Surrogate-model predictions

| crystal | symmetry | case | theory | remark | result |
|---|---|---|---|---|---|
| C | Fd-3m | O on C's site next to interstitial C | surrogate hybrid DFT (HSE06) | - | E_bind (> 0 is attractive) for neutral pair from neutral constituents 5.34 eV |
| h-BN | P6₃/mmc | La incorporated on the B sublattice complexed with Sr incorporated on the B sublattice | ML-predicted hybrid DFT (HSE06) | - | E_bind (> 0 is attractive) for Fermi energy at mid-gap 1 eV |
| zinc-blende ZnSe | F-43m | interstitial Cu next to interstitial Cu | ML-hybrid DFT (HSE06) | - | E_bind (> 0 is attractive) for Cuᵢ⁺ + Cuᵢ⁺ ⇌ (Cuᵢ–Cuᵢ)²⁺ -0.14 eV |
| ZnTe | F-43m | Mn migration by the interstitial mechanism, zinc-blende, charge +2 | surrogate hybrid DFT (HSE06) | - | migration barrier 0.66 eV |
| monoclinic HfO2 | P21/c | Be on Hf's site next to Si on Hf's site | estimated hybrid DFT (HSE06) | shallow levels aren't counted | transition level (3−/4−) below E_c 0.26 eV |
| diamond-cubic Ge | Fd-3m | Ga on Ge's site next to interstitial Ni | ML-hybrid DFT (HSE06) | - | E_bind (> 0 is attractive) for neutral pair from neutral constituents 0.39 eV |
| ZrSiO₄ | I4₁/amd | v_O-mediated Cl_O diffusion, zircon-type, -1 charge state | estimated DFT (r2SCAN) | - | migration barrier 4.18 eV |
| alpha-quartz SiO₂ | P3₂21 | As incorporated on the Si sublattice complexed with a Cu interstitial defect | ML-predicted hybrid DFT (HSE06) | - | E_bind (> 0 is attractive) for neutral pair from neutral constituents 4.34 eV |
| zinc-blende GaAs | F-43m | Li on Ga's site next to interstitial Li | ML-hybrid DFT (HSE06) | - | E_bind (> 0 is attractive) for Li_Ga²⁻ + Liᵢ⁺ ⇌ (Li_Ga–Liᵢ)⁻ 0.97 eV |
| MgO | Fm-3m | As migration by the interstitial mechanism, rock-salt, charge +1 | ML-predicted DFT (r2SCAN) | - | migration barrier 1.03 eV |
| 4H-SiC | - | Sb incorporated on the C sublattice complexed with Sc incorporated on the Si sublattice | ML-hybrid DFT (HSE06) | - | E_bind (> 0 is attractive) for Sb_C²⁺ + Sc_Si⁰ + h⁺ ⇌ (Sb_C–Sc_Si)³⁺ 1.27 eV |
| zincblende InP | F-43m | La incorporated on the In sublattice complexed with a Co interstitial defect | surrogate hybrid DFT (HSE06) | shallow levels aren't counted | double donor level (2+/+) above E_v 0.27 eV |
| 2H-AlN | - | O incorporated on the N sublattice complexed with Te incorporated on the N sublattice | estimated hybrid DFT (HSE06) | - | E_bind (> 0 is attractive) for O_N⁺ + Te_N²⁺ ⇌ (O_N–Te_N)³⁺ -0.7 eV |
| beta-Ga₂O₃ | C2/m | Na incorporated on the Ga sublattice complexed with an O self-interstitial | ML-hybrid DFT (HSE06) | - | E_bind (> 0 is attractive) for Na_Ga²⁻ + Oᵢ²⁻ ⇌ (Na_Ga–Oᵢ)⁴⁻ -0.67 eV |
| cubic Y₂O₃ | Ia-3 | As incorporated on the O sublattice complexed with Te incorporated on the O sublattice | ML-predicted hybrid DFT (HSE06) | shallow levels aren't counted | donor level (+/0) above E_v 2.92 eV |
| ZrHfO₄ | Pc | Na incorporated on the Zr sublattice complexed with an O vacancy defect, an ordered alloy | surrogate hybrid DFT (HSE06) | - | E_bind (> 0 is attractive) for Na_Zr³⁻ + v_O⁰ ⇌ (Na_Zr–v_O)³⁻ 0.22 eV |